Predictions of a model fitted to DFT for materials that may not exist (not simulated directly):

Calculations on interstitial indium (Inᵢ) diffusion in Fe₄In₅Y (P4/mmm, No. 123) (path: the easiest) with ML-r2SCAN on a learned potential's paths yield an E_mig of 0.30 eV.

With ML-r2SCAN on a learned potential's paths, we obtain for tungsten vacancy hopping in HfNW₂ (P6₂22, No. 180) (path: the easiest) an E_mig of 3.01 eV.

With ML-r2SCAN on a learned potential's paths, we obtain for interstitial germanium (Geᵢ) diffusion in Ge₄NaSi₁₅Tm (Pnma, No. 62) (path: the easiest) an E_mig of 0.52 eV.

With ML-HSE06 on a learned potential's paths, we obtain for Ag migration by the vacancy mechanism in AgFeSiO4 (I-4) (charge: 3, path: the easiest) an E_mig of 0.74 eV.

Calculations on interstitial aluminum (Alᵢ) diffusion in Al₅B₂GeMg₂ (P4/mbm, No. 127) (path: the easiest) with ML-r2SCAN on a learned potential's paths yield an E_mig of 0.32 eV.

With ML-r2SCAN on a learned potential's paths, we obtain for interstitial oxygen (Oᵢ) diffusion in Ge₃La₂O₂Y₄ (I4/mmm, No. 139) (path: the easiest) an E_mig of 0.98 eV.

Calculations on nitrogen vacancy hopping in NSScZr (R3m, No. 160) (path: the easiest) with ML-r2SCAN on a learned potential's paths yield an E_mig of 3.26 eV.

With ML-r2SCAN+rVV10 on a learned potential's paths, we obtain for zinc vacancy hopping in MgSe₂Zn (R3m, No. 160) (ion charge: 2, path: the easiest) an E_mig of 0.97 eV.

Calculations on Lu migration by the vacancy mechanism in Lu2Hf2O7 (Fd-3m) (charge: 3, path: the easiest) with ML-HSE06 on a learned potential's paths yield an E_mig of 2.24 eV.

Calculations on In migration by the interstitial mechanism in InAsS3 (Pnma) (charge: 3, path: the easiest) with ML-HSE06 on a learned potential's paths yield an E_mig of 0.64 eV.

With ML-r2SCAN on a learned potential's paths, we obtain for Sn migration by the interstitial mechanism in ScMgAuSn (Pmmm) (path: the easiest) an E_mig of 0.28 eV.

Calculations on interstitial sulfur (Sᵢ) diffusion in MnSSeZn (R3m, No. 160) (path: the easiest) with ML-HSE06 on a learned potential's paths yield an E_mig of 0.53 eV.